According to ML-r²SCAN, Tl8Sr8Mg2Ga8Al13SiN31 (P1) has a formation enthalpy of -0.92 eV per atom.

At the ML-r2SCAN+rVV10 level, a-La0.5Ti0.27Zr0.18Hf0.05O1.75 (remark: a learned potential made the glass) shows a formation energy of -3.67 eV per atom.

At the ML-r2SCAN with HSE06 band edges level, PdSb2 on F-terminated diamond(110) (remark: this method failed a lab check) shows a φBn of 1.01 eV.

At the ML-r2SCAN+rVV10 level, the PdSi(111)/Cu(001) interface (remark: this method failed a lab check) shows an interface separation energy of 2.92 J/m^2.

According to ML-r2SCAN+U, NaGaVF6 (P-31c) has a hole effective mass of 46 mₑ.

According to ML-r²SCAN, Hf2Pt (R-3m) has a formation enthalpy of -0.74 eV per atom.

At the ML-r²SCAN level, the AuNi–a-ZrO2 interface (remark: a learned potential made the glass) shows a rigid work of separation of 1.06 J/m^2.

According to ML-r²SCAN, V(Ta)[0] in Ta2WMn (Pmma) (Ta-rich conditions) has a formation energy of 3.59 eV.